# Learned estimates of DFT results

Calculations on Ca2ZnWO6 (space group R3) (at 300 K) with ML-r²SCAN yield a phonon frequency below which 90% of the heat is carried of 202 cm-1. Calculations on CuCoZnMnF7 (space group No. 141) (temp. 300 K) with ML-r2SCAN+U yield a phonon frequency below which 90% of the heat is carried of 192 cm-1.